Machine-learning estimates, not calculations

ML-predicted r2SCAN predicts that interstitially diffusing Cu [-1] in SiC (4H) has a migration barrier of 1.4 eV. surrogate HSE06 predicts that Mo in interstitial configuration with charge +6 in θ-Al2O3 has a kinetic barrier to long-range diffusion of 2.41 eV.